Rough figures, taken from calculations and perturbed at random.

When bismuth sitting on arsenic or phosphorus sites where the In<sub>0.5</sub>Ga<sub>0.5</sub>P layer meets the underlying GaAs(001) (sheet concentration of 1.56×10¹⁴ atoms/cm²) is treated with approximate HSE06 hybrid DFT, the shift of the band offsets (In0.5Ga0.5P less GaAs) is about 0.0 eV.
For an interstitial O atom at the Si<sub>0.75</sub>Ge<sub>0.25</sub>-on-Si(001) interface (sheet concentration of 0.84×10¹⁴ atoms/cm²) (remark: the alloy is an ordered stand-in; a nearly equal site gives another shift), approximate r2SCAN meta-GGA gives the shift of the band offsets (Si0.75Ge0.25 less Si) as about -0.02 eV.
For the shift of the band offsets (In0.5Al0.5P less In0.5Ga0.5P) of substitutional As on the P site at the In<sub>0.5</sub>Al<sub>0.5</sub>P/In<sub>0.5</sub>Ga<sub>0.5</sub>P(001) interface (sheet concentration of 1.55×10¹⁴ atoms/cm²), approximate HSE06 hybrid DFT yields about 0.0 eV.
With exchange and correlation described by approximate HSE06 hybrid DFT, the shift of the band offsets (Si0.5Ge0.5 less Ge) for tin replacing germanium or silicon at the interface of Si<sub>0.5</sub>Ge<sub>0.5</sub> grown on (001)-oriented germanium (sheet concentration of 1.55×10¹⁴ atoms/cm²) (remark: the alloy is an ordered stand-in) is about -0.01 eV.
